Machine-learning estimates, not calculations

Within ML-predicted HSE06, the C interstitial paired with a substitutional Ta impurity at the Hf site (C_i–Ta_Hf) in monoclinic hafnia (space group P21/c, monoclinic) (remark: shallow levels aren't counted) is found to have a transition level (5+/3+) above Ev of 2.53 eV. Within ML-estimated HSE06, K on C's site next to interstitial Li in C (space group Fd-3m) is found to have an association energy (positive means attraction) for (K_C–Li_i)′ from K_C′′ + Li_i• of 4.79 eV. Within ML-predicted HSE06, Fe interstitial migration in gallium arsenide (GaAs) (q=+2) is found to have a migration barrier of 0.62 eV. A substitutional Y impurity at the Ga site paired with a substitutional As impurity at the N site (YGa–AsN) in gallium nitride (GaN) was studied in ML-estimated HSE06, where its association energy (positive means attraction) for (As_N–Y_Ga)•• from As_N• + Y_Ga× + h⁺ equals -0.04 eV. Be interstitial migration in zinc blende boron arsenide (q=+2) was studied in estimated r2SCAN, where its migration barrier equals 1.11 eV. Within ML-predicted HSE06, the Cr interstitial paired with a substitutional Zr impurity at the Si site (Cr_i–Zr_Si) in sinoite (disilicon dinitride oxide) is found to have an association energy (positive means attraction) for (Zr_Si–Cr_i)′′ from Zr_Si′′ + Cr_i× of 1.21 eV. The Co interstitial paired with a substitutional S impurity at the C site (Co_i–S_C) in zinc blende silicon carbide was studied in ML-HSE06, where its association energy (positive means attraction) for (S_C–Co_i)••• from S_C•• + Co_i• equals -1.29 eV. Within ML-estimated HSE06, K migration by the vacancy mechanism in La2O3 (space group P-3m1) (hexagonal, on La's site, paired with a vacancy of La, charge -5) is found to have a migration barrier of 1.8 eV. A substitutional S impurity at the O site paired with a substitutional As impurity at the O site (SO–AsO) in bixbyite indium(III) oxide was studied in ML-estimated HSE06 (remark: shallow levels aren't counted), where its transition level (7+/5+) above Ev equals 0.51 eV. A substitutional Na impurity at the Al site paired with a substitutional F impurity at the O site (NaAl–FO) in α-aluminum oxide was studied in ML-HSE06, where its association energy (positive means attraction) for (F_O–Na_Al)• from F_O• + Na_Al× equals 0.96 eV. The Ni interstitial paired with a substitutional Si impurity at the O site (Ni_i–Si_O) in cubic yttria was studied in ML-estimated HSE06 (remark: shallow levels aren't counted), where its double donor level (2+/1+) above Ev equals 2.8 eV. Within ML-estimated HSE06, the C interstitial paired with Ti on the O site (C_i–Ti_O) in tetragonal STO (remark: shallow levels aren't counted) is found to have a double donor level (2+/1+) above Ev of 2.69 eV. A substitutional N impurity at the O site paired with a substitutional Be impurity at the Hf site (NO–BeHf) in ordered Hf0.5Zr0.5O2 (space group Pc, monoclinic) (ordered alloy phase) was studied in surrogate HSE06, where its association energy (positive means attraction) for (Be_Hf–N_O)× from Be_Hf′′ + N_O•• equals 2.14 eV. A native Si interstitial paired with a substitutional W impurity at the Si site (Si_i–W_Si) in zinc blende Si0.5Ge0.5 (ordered alloy phase) was studied in estimated HSE06, where its association energy (positive means attraction) for (W_Si–Si_i)•• from W_Si• + Si_i• equals 0.72 eV. Within ML-predicted HSE06, the O interstitial paired with a substitutional Sn impurity at the Al site (O_i–Sn_Al) in aluminum nitride (AlN) is found to have an association energy (positive means attraction) for (Sn_Al–O_i)′′′ from Sn_Al′ + O_i′′ of -0.12 eV. Zn on Si's site next to Zr on Si's site in α-quartz SiO2 (space group P3221) was studied in ML-HSE06, where its association energy (positive means attraction) for (Zn_Si–Zr_Si)× from Zn_Si× + Zr_Si× equals 1.02 eV. Within ML-HSE06, a substitutional Sn impurity at the Si site paired with a substitutional N impurity at the O site (SnSi–NO) in hafnium silicate (HfSiO4) (space group I41/amd, tetragonal) (remark: shallow levels aren't counted) is found to have a triple donor level (3+/2+) above Ev of 1.1 eV. Within ML-r2SCAN, F interstitial migration in gold (Au) is found to have a migration barrier of 0.3 eV. Within ML-estimated HSE06, Sb on Ga's site next to interstitial H in zinc-blende GaP (space group F-43m) (remark: shallow levels aren't counted) is found to have a transition level (1+/1-) above Ev of 1.8 eV. Within ML-estimated HSE06, the Mn interstitial paired with a substitutional I impurity at the O site (Mn_i–I_O) in magnesium oxide (MgO) (remark: shallow levels aren't counted) is found to have a donor level (1+/0) below Ec of 1.04 eV. The F interstitial paired with a substitutional Al impurity at the B site (F_i–Al_B) in h-boron nitride (space group P63/mmc, hexagonal) was studied in ML-predicted HSE06 (remark: shallow levels aren't counted), where its transition level (1+/1-) above Ev equals 1.22 eV. Mn migration by the vacancy mechanism in SnO2 (space group P42/mnm) (rutile, on Sn's site, paired with a vacancy of Sn, charge -4) was studied in ML-predicted HSE06, where its migration barrier equals 2.65 eV. In interstitial migration in cuprite copper(I) oxide (q=+3) was studied in ML-estimated HSE06, where its migration barrier equals 0.76 eV. Within ML-predicted r2SCAN, S interstitial migration in zinc oxide (ZnO) (q=-2) is found to have a migration barrier of 1 eV. The N interstitial paired with the Cl interstitial (N_i–Cl_i) in zirconium silicate (ZrSiO4) (space group I41/amd, tetragonal) was studied in ML-estimated HSE06 (remark: shallow levels aren't counted), where its double acceptor level (1-/2-) above Ev equals 4.61 eV. Within ML-r2SCAN, H interstitial migration in β-gallium(III) oxide (q=-1) is found to have a migration barrier of 1.04 eV. Within ML-estimated HSE06, La migration by the interstitial mechanism in Si3N4 (space group P63/m) (β-phase, charge +1) is found to have a migration barrier of 0.33 eV. Mo interstitial migration in rutile germania (q=+1) was studied in ML-r2SCAN, where its migration barrier equals 1.59 eV. Within ML-HSE06, a substitutional Ti impurity at the Zr site paired with a substitutional Be impurity at the Zr site (TiZr–BeZr) in baddeleyite (zirconium dioxide) is found to have an association energy (positive means attraction) for (Be_Zr–Ti_Zr)• from Be_Zr• + Ti_Zr× of 0.34 eV. The H interstitial paired with a substitutional Re impurity at the In site (H_i–Re_In) in CuAu-I ordered In0.5Ga0.5As (ordered alloy phase) was studied in estimated HSE06, where its association energy (positive means attraction) for neutral defects equals 0.39 eV. Within ML-predicted HSE06, a substitutional N impurity at the S site paired with a substitutional B impurity at the Mo site (NS–BMo) in 2H-molybdenum disulphide is found to have an association energy (positive means attraction) for (B_Mo–N_S)′′ from B_Mo′ + N_S′ of -0.28 eV. Within surrogate r2SCAN, Ga migration by the vacancy mechanism in Si (space group Fd-3m) (diamond-cubic, on Si's site, paired with a vacancy of Si, charge -2) is found to have a migration barrier of 1.15 eV.